Compound; Space group; Theory; Remark; Highest optical phonon frequency at Γ [cm-1]
YCuMgSe3; P21/m; ML-r²SCAN; without LO-TO splitting; 255
TiMn2O5; Pmmn; ML-r2SCAN+U; without LO-TO splitting; 807
Cs4LaY3Hg4Se12; P21/c; ML-HSEsol; without LO-TO splitting; 238
La4Al2Cu6Pd7; P1; ML-r²SCAN; without LO-TO splitting; 292
C4H4BrRbN2O3; P21/c; ML-r2SCAN+rVV10; without LO-TO splitting; 3408
YGeSbO6; P-31c; ML-r²SCAN; without LO-TO splitting; 735
BiGaVO6; P42nm; ML-r²SCAN; without LO-TO splitting; 738
Nb4As3Se; P-6m2; ML-r2SCAN+rVV10; without LO-TO splitting; 298
CuB2Rh12Au3; Fm-3m; ML-r²SCAN; without LO-TO splitting; 469
Ca12Mg8Mn5Te20S5; P-1; ML-r2SCAN+rVV10; without LO-TO splitting; 334
Mg2HgO3; Fdd2; ML-r2SCAN+rVV10; without LO-TO splitting; 607
ZnCuF4; P21/c; ML-PBEsol+U; without LO-TO splitting; 530
K3Ni2Sn6Ge13; Amm2; ML-r²SCAN; without LO-TO splitting; 269
In7Bi2As7O24; P2/m; ML-PBE0; without LO-TO splitting; 841
YSc2Cu2O4P2; I4/mmm; ML-r2SCAN+rVV10; without LO-TO splitting; 707
Li4ZnSi2As5Pd; P-1; ML-r²SCAN; without LO-TO splitting; 457